{"compound": "ZrRhNiIn", "space_group": "I-4m2", "method": "ML-r2SCAN", "plasma frequency ωp [eV]": 1.81}
{"compound": "Sc2TiIn", "space_group": "Cmcm", "method": "ML-r2SCAN", "plasma frequency ωp [eV]": 1.64}
{"compound": "Ta₂ZnN", "space_group": "P6₃/mmc", "method": "ML-r2SCAN, from the Fermi surface", "mean plasma energy ħω_p [eV]": 4.52}
{"compound": "La₃Ag₄Sn₂", "space_group": "C2/m", "method": "ML-r2SCAN", "plasma frequency ωp [eV]": 2.38}
{"compound": "Zn₁₀Ag₅Pd₆Rh₄", "space_group": "P4/mbm", "method": "ML-r2SCAN", "plasma frequency ωp [eV]": 4.27}
{"compound": "Sb₄PS₇", "space_group": "P-3m1", "method": "ML-r2SCAN+rVV10", "plasma frequency ωp [eV]": 1.88}
{"compound": "Hf₄CoGe₈", "space_group": "Pmm2", "method": "ML-r2SCAN", "plasma frequency ωp [eV]": 3.30}
{"compound": "GaIrPt₂", "space_group": "Ama2", "method": "ML-r2SCAN", "plasma frequency ωp [eV]": 3.52}
{"compound": "Ca9Mg6Zn10In2Rh3", "space_group": "C2/m", "method": "ML-r2SCAN", "plasma frequency ωp [eV]": 3.15}
{"compound": "CaPd₆Sn₄", "space_group": "P-6m2", "method": "ML-r2SCAN", "plasma frequency ωp [eV]": 3.75}
{"compound": "Ca₃Zn₂Ir₄", "space_group": "C2/m", "method": "ML-r2SCAN", "plasma frequency ωp [eV]": 2.72}
{"compound": "Sc5Ag3Au8", "space_group": "Pmmn", "method": "ML-r2SCAN", "plasma frequency ωp [eV]": 3.94}
{"compound": "NiPtAuSn", "space_group": "Pmmm", "method": "ML-r2SCAN", "plasma frequency ωp [eV]": 4.88}
{"compound": "RhAl4", "space_group": "C2/c", "method": "ML-r2SCAN", "plasma frequency ωp [eV]": 3.44}
{"compound": "CaLaIn₂", "space_group": "Pbam", "method": "ML-r2SCAN", "plasma frequency ωp [eV]": 2.98}
{"compound": "ZrTi2As", "space_group": "Cmcm", "method": "ML-r2SCAN", "plasma frequency ωp [eV]": 2.88}